At the ML-r2SCAN level, AlIr₆Ni₃Rh₅ in P4/mmm, #123 shows a ΔE_f of -0.12 eV/atom. According to ML-r2SCAN+rVV10, Cd₃SSe₄Sn₂ in Imm2, #44 has a ΔE_f of -0.56 eV/atom. According to ML-r2SCAN, ordered Sn₀.₇₅Si₀.₂₅O₂ in Immm, #71 has a ΔE_f of -2.01 eV/atom. At the ML-r2SCAN level, GaInK₂S₄ in I-42m, #121 shows a ΔE_f of -1.17 eV/atom.